Task: estimate the ML-r2SCAN+U and HSE06 result for monoclinic Ca2Mo2O12ReTl in No. 15.
Answer: electronic contribution to the dielectric constant 3.67

Q: What does ML-DFT (r2SCAN) give for Al2O3 covered by AgAl (remark: a learned potential made the glass; this method failed a lab check)?
A: The eWF is 3.75 eV.

Task: estimate the ML-DFT (r2SCAN) result for the a-SiO2/a-HfO2 interface with Ce–Te oxide interlayer (cation ratio 50:50) (remark: a learned potential made the glass; this method failed a lab check; the HfO2 is largely crystalline).
Answer: ΔVth -0.630 V

Q: What does ML-r2SCAN+rVV10 give for glassy C89H11 (ρ = 2.219 g/cm³) (remark: a learned potential made the glass)?
A: The energy of formation ΔEf is 0.49 eV atom⁻¹.